All results below come from a machine-learned surrogate that estimates what the named method would give; none is a calculation or measurement. Some random noise has been added.

For a system consisting of an interface holding C at an areal density of 9.2 nm^-2 between iridium (001) and alumina (100) (β-gallia structure) (remark: this method failed a lab check: a work of adhesion's change between two substrates), the ML-r2SCAN+rVV10 film-substrate work of separation (including relaxation, with the impurity remaining on the surface where it is more stable) is 0.47 J/m^2.
The value we adopt for the ML-HSE incremental interstitial binding energy of the Te4V cluster in diamond-cubic Ge (Fd-3m) with one Pt atom in an interstitial position attached (remark: all defects neutral) is 0.54 eV.
What does ML-HSE give for the binding energy E_b (neutral defects, isolated defects minus complex) of Bi on Si's site next to Pd on Si's site in diamond cubic Si (Fd-3m)? 1.7 eV.
The short answer is that the ML-HSE Eb for neutral defects (positive if bound) for Hf on Si's site next to Ni on Si's site in diamond cubic Si (Fd-3m) is 1.6 eV.
The table lists the ML-r²SCAN segregation energy per atom (most stable interface position minus a position inside the semiconductor) for the Ti₂Cu₃ (relaxed from COD 1525232)/silicon (110) interface with interstitial Ti (remark: an idealized interface) as -1.9 eV.
What does ML-r²SCAN give for the minimum segregation energy (interface minus semiconductor interior, at the most favourable site) of the Ir₂Si (Co2Si type)/silicon (110) interface with a substitutional Sb atom (remark: an idealized interface)? -0.68 eV.
Within ML-HSE, the binding energy of the complex for neutral defects (energy cost of separating the pair) for Na on Si's site next to interstitial Pd in ZrSiO4 (I41/amd) comes to 7.15 eV.
